Surrogate-model predictions

[surrogate HSE] 4H-SiC (P63mc), Li on C's site next to P on Si's site: association energy for n-type limit, EF = Ec (energy released on pairing) = 2.43 eV
[surrogate HSE] HfO2 (Pca21), As on O's site next to a vacancy of O: association energy for As_O′ + Vac_O• ⇌ (As_O–Vac_O)× (energy released on pairing) = 1.18 eV
[estimated r²SCAN] zinc blende ZnTe (F-43m), migration of the Sn interstitial, net charge 0: migration barrier = 0.66 eV
[estimated r²SCAN] θ-Al2O3 (C2/m), diffusion of Al-site Ta via Al vacancies, singly negative: migration barrier = 2.79 eV